At the ML-r2SCAN level, BaHfThCu₆Ge₂O₁₅ in P1̄ (remark: without LO-TO splitting) shows a highest-frequency Γ mode without LO–TO splitting of 785 1/cm. At the ML-r2SCAN level, SrCuSi2O6 in I41/acd (remark: without LO-TO splitting) shows a highest-frequency Γ mode without LO–TO splitting of 1101 1/cm. According to ML-r2SCAN, the indium molybdenum oxide In₂MoO₆ in C2/c (remark: without LO-TO splitting) has a highest-frequency Γ mode without LO–TO splitting of 884 1/cm. At the ML-r²SCAN+rVV10 level, NaCSO₃F₃ in P2₁/c (remark: without LO-TO splitting) shows a highest-frequency Γ mode without LO–TO splitting of 1341 1/cm. According to ML-r²SCAN+rVV10, LiI·H₂O in Pmma (remark: without LO-TO splitting) has a highest-frequency Γ mode without LO–TO splitting of 3745 1/cm. At the ML-r²SCAN+U level, MnAlGaWS8 in P312 (remark: without LO-TO splitting) shows a highest-frequency Γ mode without LO–TO splitting of 433 1/cm. At the ML-r2SCAN level, C₁₂H₁₄N₄O₈P₂ in P1̄ (remark: without LO-TO splitting) shows a highest-frequency Γ mode without LO–TO splitting of 3391 1/cm. At the ML-r2SCAN level, the sodium yttrium fluoride NaYF₄ in Cmcm (remark: without LO-TO splitting) shows a highest-frequency Γ mode without LO–TO splitting of 520 1/cm. According to ML-r2SCAN, NaLa₇Ta₇IO₃₂ in P1 (remark: without LO-TO splitting) has a highest-frequency Γ mode without LO–TO splitting of 879 1/cm. At the ML-r²SCAN+rVV10 level, the zirconium fluoride ZrF₄ in I4/mmm (remark: without LO-TO splitting) shows a highest-frequency Γ mode without LO–TO splitting of 628 1/cm. According to ML-r2SCAN, CaRh2In5 in Immm (remark: without LO-TO splitting) has a highest-frequency Γ mode without LO–TO splitting of 217 1/cm. According to ML-r²SCAN+rVV10, C₁₀H₂₄BrNb₂NaO₅ in C2 (remark: without LO-TO splitting) has a highest-frequency Γ mode without LO–TO splitting of 3263 1/cm.